Estimates, from a fitted model

The room-temperature ML-estimated shear modulus of Cu2Ga0.08Ge0.92Se3 comes to 20 GPa.